At the ML-r²SCAN level, MgFeGa (space group P4/nmm) shows a ρλ figure of merit along the worst transport axis of 19.1 ×10⁻¹⁶ Ω m². According to ML-r²SCAN, Mg2CuGe (space group Cmcm) has a ρλ figure of merit along the worst transport axis of 28.3 ×10⁻¹⁶ Ω m².